Predictions of a model fitted to DFT for real and hypothetical materials (not calculations).

formula & symmetry & case & functional & remark & result \\
\hline
β-Al0.75In0.25GaO3/β-(In0.25Ga0.75)2O3 heterojunction grown on β-Al0.75In0.5Ga0.75O3(010) & - & - & an ML model of a dielectric-dependent hybrid+SOC & this method failed a lab check & electron barrier from the first layer into the second -0.92 eV \\
KPrS2O8(001) surface & P-1 & from the bulk band edges & ML-r²SCAN & 4f levels left out & ionization energy 7.93 eV \\
Zr4Sc9 & I-43m & - & ML-r²SCAN, quasi-harmonic to first order & - & mean linear thermal expansion at 300 K by r2SCAN 9.3 10⁻⁶/K \\
zirconium molybdenum nitride ZrMo2N4 & Pmma & - & ML-r²SCAN & - & estimated band gap 0.00 eV \\
rubidium germanide RbGe2 & Cmce & - & ML-r²SCAN+rVV10 & - & energy of formation -0.13 eV/atom \\
amorphous In56Hf33Sn11 oxide & - & - & ML-r²SCAN+rVV10 & a learned potential made the glass & density 7.72 g/cm³ \\
intermetallic PtInGa4 & I4/mcm & - & ML-r²SCAN & - & estimated band gap 0.00 eV \\
SnLi2GeS4(31-1) surface & Cm & from the bulk band edges & ML-HSE & - & ionization energy 6.02 eV \\